Machine-learning estimates, not calculations

α-quartz SiO2, Zn_Si-Na_i pair; estimated HSE06; binding energy of the -1 complex: 2.64 eV
MgO (Fm-3m), Ag atom occupying a Mg site paired with Li at a Mg site; estimated HSE06; binding energy (positive if they attract) (Ag_Mg(+1) + Li_Mg(-1) → Ag_Mg–Li_Mg(0)): 0.61 eV
m-HfO2, nearest-neighbor pair of Na at a Hf site and Na in place of one Hf atom; surrogate HSE06; fixed-charge binding energy (q = -1): 1.2 eV
zircon-type HfSiO4, complex of one Si atom in place of a host Hf atom and the Ag-on-Si substitution at nearest-neighbour separation; ML-estimated HSE06; binding energy (positive if they attract) (Fermi level at the conduction band's bottom): -1.18 eV
diamond-cubic Ge (Fd-3m), Bi on Ge's site next to interstitial Co; ML-predicted HSE06; binding energy (positive if they attract) (Bi_Ge(+1) + Co_i(+1) → Bi_Ge–Co_i(+2)): -0.34 eV
wurtzite GaN, Sn substituting for Ga and one Mn atom in an interstitial position side by side; estimated HSE06; binding energy of the complex formed via Sn_Ga(+1) + Mn_i(+2) → Sn_Ga–Mn_i(+3): -1.16 eV
bromellite (BeO), interstitial H atom and an extra Li atom between lattice sites side by side; ML-predicted HSE06; binding energy of the pair in charge state -2: -0.05 eV
diamond, Ba on C's site next to Si on C's site; estimated HSE06; Fermi-level-dependent binding energy at mid-gap: 1.59 eV
silicon, one Li atom in place of a host Si atom immediately neighbouring a single Pd atom replacing Si; estimated HSE06; binding energy (Fermi level at the conduction band's bottom): 1.74 eV
4H-SiC (P63mc), complex of germanium at a silicon site and a S_Si substitution; ML-HSE06; energy gain upon Ge_Si(0) + S_Si(0) → Ge_Si–S_Si(0): 0.04 eV
wurtzite AlN, nearest-neighbor pair of Fe replacing an Al atom and B at an Al site; ML-estimated HSE06; binding energy of the neutral pair: 0.15 eV
anatase (TiO2), single Sn atom replacing Ti with substitutional Y on the Ti site as its nearest neighbour; ML-HSE06; reaction energy gain for Sn_Ti(0) + Y_Ti(+1) → Sn_Ti–Y_Ti(+1): 0.04 eV
β-Ga2O3 (C2/m), Sn_Ga substitutional defect paired with substitutional N on the O site at nearest-neighbour distance; ML-HSE06; binding energy (positive if they attract) (between neutral defects): 2.48 eV
α-Al2O3, Ga on O's site next to Sb on Al's site; surrogate HSE06; binding energy (positive if they attract) (Ga_O(+5) + Sb_Al(+2) → Ga_O–Sb_Al(+7)): -3.04 eV
zinc-blende GaAs, Si on the Ga site paired with substitutional Te on the As sublattice; surrogate HSE06; binding energy (positive if they attract) (Fermi level at mid-gap): -0.51 eV
monoclinic ZrO2, H at an interstitial site directly beside the Zn_Zr substitutional defect; surrogate HSE06; binding energy at E_F = mid-gap: 1.08 eV